Task: estimate the ML-r²SCANh result for Bi2S3 (Pccn, No. 56) (remark: without LO-TO splitting).
Answer: highest-frequency Γ mode without LO–TO splitting 309 cm^-1